Surrogate-model predictions

{"compound": "HfO2", "space_group": "Pca21", "system": "Ag on Hf's site next to Mo on Hf's site", "method": "surrogate hybrid DFT (HSE06)", "pair binding energy for (Ag_Hf-Mo_Hf)⁷⁻ from Ag_Hf³⁻ + Mo_Hf⁴⁻ (positive if bound) [eV]": -1.27}
{"compound": "4H-silicon carbide", "system": "Ni interstitial neighboring a Ni interstitial (Niᵢ–Niᵢ)", "method": "ML-predicted hybrid DFT (HSE06)", "pair binding energy for p-type limit, EF = Ev (positive if bound) [eV]": -0.37}
{"compound": "diamond cubic silicon", "system": "N interstitial neighboring a Co interstitial (Nᵢ–Coᵢ)", "method": "ML-hybrid DFT (HSE06)", "pair binding energy for neutral defects (positive if bound) [eV]": 1.79}
{"compound": "monoclinic zirconia", "system": "O interstitial neighboring a B-for-Zr substitution (Oᵢ–B_Zr)", "method": "ML-estimated hybrid DFT (HSE06)", "pair binding energy for neutral defects (positive if bound) [eV]": 1.3}
{"compound": "2H-aluminum nitride", "system": "N interstitial neighboring a Zn-for-Al substitution (Nᵢ–Zn_Al)", "method": "ML-hybrid DFT (HSE06)", "pair binding energy for (Zn_Al-Nᵢ)⁰ from Zn_Al¹⁻ + Nᵢ¹⁺ (positive if bound) [eV]": 1.08}
{"compound": "wurtzite gallium nitride", "system": "F interstitial neighboring a N-site vacancy (Fᵢ–V_N)", "method": "ML-predicted hybrid DFT (HSE06)", "pair binding energy for EF = Ev + Eg/2 (positive if bound) [eV]": 1.72}
{"compound": "rutile titanium dioxide", "space_group": "P4₂/mnm", "system": "Mo-for-Ti substitution neighboring an As-for-O substitution (MoTi–AsO)", "method": "ML-predicted hybrid DFT (HSE06)", "pair binding energy for (As_O-Mo_Ti)¹⁻ from As_O¹⁻ + Mo_Ti⁰ (positive if bound) [eV]": 0.32}
{"compound": "quartz (silica)", "space_group": "P3₂21", "system": "K-for-Si substitution neighboring a C-for-O substitution (KSi–CO)", "method": "estimated hybrid DFT (HSE06)", "pair binding energy for (C_O-K_Si)²⁺ from C_O²⁺ + K_Si⁰ (positive if bound) [eV]": 8.33}
{"compound": "bixbyite indium oxide", "space_group": "Ia-3", "system": "Na-for-In substitution neighboring a C-for-In substitution (NaIn–CIn)", "method": "ML-hybrid DFT (HSE06)", "pair binding energy for (C_In-Na_In)²⁺ from C_In²⁺ + Na_In⁰ (positive if bound) [eV]": 1.54}
{"compound": "β-silicon nitride", "space_group": "P6₃/m", "system": "O-for-N substitution neighboring a La-for-Si substitution (ON–LaSi)", "method": "estimated hybrid DFT (HSE06)", "pair binding energy for neutral defects (positive if bound) [eV]": 5.03}
{"compound": "zinc-blende GaAs", "space_group": "F-43m", "system": "F on As's site next to In on Ga's site", "method": "ML-hybrid DFT (HSE06)", "pair binding energy for neutral defects (positive if bound) [eV]": 0.62}
{"compound": "ordered Hf₀.₅Zr₀.₅O₂", "space_group": "Pc", "system": "Cr interstitial neighboring a Re-for-Hf substitution (Crᵢ–Re_Hf), alloy in an ordered configuration", "method": "ML-predicted hybrid DFT (HSE06)", "pair binding energy for Fermi level at the host's own trapped hole's level (positive if bound) [eV]": -1.71}